Approximate values from a learned model for known or invented materials (not calculations).

ML-DFT-r2SCAN gives the amorphous HfSiO4–crystalline TaVC2 interface, interfacial oxygen 2 nm⁻² (remark: a learned potential made the glass) an unrelaxed work of separation of 1.81 J m⁻².

ML-r2SCAN with HSE06 band edges predicts that In2AsP (001) contacted by AuZn (remark: this method failed a lab check) has an electron Schottky barrier of 0.08 eV.

ML-DFT-r2SCAN predicts that LaGd3Lu3ScO12 (P-1) has a κ_L (avg., isotopically pure, 300 K, r2SCAN-BTE) of 2.47 W m-1 K-1.

ML-DFT-r2SCAN gives a dilute Cu solute in Au (Fm-3m) an impurity solution energy relative to its pure element of 0.02 eV.